Estimates, from a fitted model

It is known that NaC4SF9 has an ML-estimated workfunction of 5.0 eV.